Surrogate-model predictions

## V₃Si(100) covered by LuRh₂(100)
ML-r2SCAN+rVV10 results
work of separation: 4.8 J/m²

## Fm-3m HfB12(110) on Fm-3m InTe(100)
ML-r2SCAN+rVV10 results
work of separation: 1.59 J/m²

## TbNiSb(110) covered by YNiBi(100)
ML-r2SCAN+rVV10 results
work of separation: 2.01 J/m²

## hexagonal CdS(0001)B covered by AuSn(0001)
ML-r2SCAN+rVV10 results
remark: this method failed a lab check: work of separation
work of separation: 1.19 J/m²

## Fm-3m Co2FeAl(111) on Im-3m W(110)
ML-r2SCAN+rVV10 results
work of separation: 5.19 J/m²

## Pm-3n V3Sn(110) on P63/mmc Zr(0001)
ML-r2SCAN+rVV10 results
work of separation: 4.19 J/m²

## TiTc(111) covered by VB(010)
ML-r2SCAN+rVV10 results
work of separation: 5.45 J/m²

## Cu₃Al(100) covered by NiSi(001)
ML-r2SCAN+rVV10 results
work of separation: 2.91 J/m²